# Machine-learning estimates for materials that may not exist (not calculations)

Crystal	Space group	Case	Theory	Remark	Result
lead molybdenum oxide	Pmm2	-	ML-r2SCAN+rVV10	-	bulk elastic modulus 63 GPa
thorium vanadium oxide (ThV4O12)	I41/acd	Sc-on-O substitution, optimal growth conditions for forming the defect	ML-r2SCAN with HSE06 band edges	further charges may be stable	formation energy for E_F in the middle of the band gap 2.9 eV
Ti0.58Ba0.22Si0.2O1.78 glass	-	-	ML-r2SCAN+rVV10	a learned potential made the glass	density 4.0 g cm⁻³
Nb10V14GaPt7H2	Pmmm	(112) surface	ML-DFT-r2SCAN	-	surface energy σ 2.5 J m⁻²
Te0.39Zr0.38La0.23O1.885 glass	-	-	ML-r2SCAN+rVV10	a learned potential made the glass	E_form -2.7 eV/atom
SiLaOxNy glass (Si:La = 68:32, O:N = 60:40)	-	-	ML-DFT-r2SCAN	a learned potential made the glass	E_form -2.4 eV/atom
zinc tin fluoride (ZnSnF4)	C2/c	-	ML-DFT-HSE06	-	predicted band-gap energy 4.2 eV
As32Sb17Se51 glass	-	-	an ML model of a learned potential	-	density 4.6 g cm⁻³
Ge37In35Te28 glass	-	-	ML-r2SCAN+rVV10	a learned potential made the glass	Young's modulus E 43 GPa
Sc2InAl3 intermetallic	Fmmm	-	ML-DFT-r2SCAN	-	predicted band-gap energy 0.0 eV
a-Si0.9Pr0.1O1.95 in contact with 4H-SiC	-	-	ML-r2SCAN with hybrid band edges	a learned potential made the glass; this method failed a lab check; 4f levels left out	electron barrier height 2.7 eV
Zr12CoSbAs11	Cmmm	-	ML-DFT-r2SCAN	-	predicted band-gap energy 0.0 eV